Surrogate-model predictions

At the ML-r2SCAN+rVV10 level, anti-ThCr2Si2-type Gd2BiO2 (101) with a tetragonal TiAl3 (112) overlayer shows a W_sep of 1.3 J/m^2.
According to ML-r2SCAN+rVV10, half-Heusler VFeSb (110) with an orthorhombic Sr2SnS4 (010) overlayer has a W_sep of 1.58 J/m^2.
At the ML-r2SCAN+rVV10 level, tetragonal Zr5Te4 (100) with a cubic ZrRh3 (110) overlayer shows a W_sep of 3.45 J/m^2.
At the ML-r2SCAN+rVV10 level, rhombohedral AgInO2 (01-12) with a MoSi2-type TaNi2 (001) overlayer (remark: this method failed a lab check: work of separation) shows a W_sep of 2.5 J/m^2.
According to ML-r2SCAN+rVV10, cubic La (111) with a cubic Nb3Sn (111) overlayer has a W_sep of 2.73 J/m^2.
At the ML-r2SCAN+rVV10 level, I4/m Ti5Se4(110) on P-3m1 TiS2(0001) (remark: this method failed a lab check: work of separation) shows a W_sep of 0.94 J/m^2.
According to ML-r2SCAN+rVV10, bcc Na (100) with a bcc Ta (100) overlayer has a W_sep of 1.06 J/m^2.
According to ML-r2SCAN+rVV10, a CuZn (110)/SnO (001) stack (remark: this method failed a lab check: a work of adhesion's change between two substrates) has a W_sep of 0.81 J/m^2.
At the ML-r2SCAN+rVV10 level, Os(0001) on ZnF2(100) (rutile structure) (remark: this method has passed no lab check, and failed one on pairs that react) shows a W_sep of 0.86 J/m^2.
According to ML-r2SCAN+rVV10, fcc Ag (100) with an orthorhombic Ni3B (001) overlayer has a W_sep of 2.75 J/m^2.
According to ML-r2SCAN+rVV10, ilmenite-type CaSnO3 (0001) with an orthorhombic LaRh (010) overlayer (remark: this method failed a lab check: work of separation) has a W_sep of 1.11 J/m^2.
According to ML-r2SCAN+rVV10, cubic Ti2C (110) with a trigonal Ag2F (10-10) overlayer has a W_sep of 3.93 J/m^2.